Estimates for ideal, clean interfaces

Formula	Functional	Remark	Interfacial work of separation [J/m2]
V(100) [Im-3m] grown on NbGe2(10-10) [P6222]	estimated r2SCAN+rVV10	-	3.85
Na(110) on a LiTaO3(11−20) substrate	estimated r2SCAN+rVV10	this method failed a lab check: a work of adhesion's change between two substrates	0.99
LaRh2(100) [Fd-3m] grown on V3Ge(100) [Pm-3n]	estimated r2SCAN+rVV10	-	4.17
Nb3B2(110) [P4/mbm] grown on HfS2(0001) [P-3m1]	estimated r2SCAN+rVV10	this method failed a lab check: work of separation	2.13
Zn(0001) on Ti-ended Ti2SnC(0001) (211 MAX structure)	estimated r2SCAN+rVV10	this method has passed no lab check, and failed one on pairs that react	3.3
B6O(10-11) [R-3m] grown on Ba2TiSi2O8(100) [P4bm]	estimated r2SCAN+rVV10	-	1.75
HfZrO4(101) [P-1] [baddeleyite (-101)] grown on Bi2Al4O9(100) [Pbam]	estimated r2SCAN+rVV10	-	0.38
MoS2(0001) [R3m] grown on K3P(10-10) [P63/mmc]	estimated r2SCAN+rVV10	-	0.46
Au(100) [Fm-3m] grown on LuIr2(111) [Fd-3m]	estimated r2SCAN+rVV10	-	3.35
Pnma NiSi(011) on P-3m1 Cs2PtC2(11-20)	estimated r2SCAN+rVV10	this method failed a lab check: work of separation	1.25
Nb(110) on a SrSnO3(001) substrate	estimated r2SCAN+rVV10	this method failed a lab check: a work of adhesion's change between two substrates	3.94
Mg(0001) [P63/mmc] grown on Nb3Au(100) [Pm-3n]	estimated r2SCAN+rVV10	-	2.51
V(110) on a PdCoO2(01−12) substrate	estimated r2SCAN+rVV10	this method has passed no lab check, and failed one on pairs that react	4.25
Pt(100) [Fm-3m] grown on In(101) [I4/mmm]	estimated r2SCAN+rVV10	-	3.91
ZrSi2(001) [Cmcm] grown on HfSe3(001) [P21/m]	estimated r2SCAN+rVV10	this method failed a lab check: work of separation	0.83
HfN(100) [Fm-3m] grown on PdGa(100) [P213]	estimated r2SCAN+rVV10	-	2.44